Task: estimate the ML-r2SCAN result for ScLaPd₁₀ (space group Pmmm).
Answer: Im ε_inter at ħω = 1.5 eV 30.9

Q: What does ML-r2SCAN give for TiSn₄ (space group I4/mmm)?
A: The Im ε_inter at ħω = 1.5 eV is 32.6.

Q: What does ML-r2SCAN give for Y12Ga18Pd7Au14 (space group Im-3m)?
A: The Im ε_inter at ħω = 1.5 eV is 29.4.

Q: What does ML-r2SCAN give for AuWSi₄ (space group C2/m)?
A: The Im ε_inter at ħω = 1.5 eV is 12.8.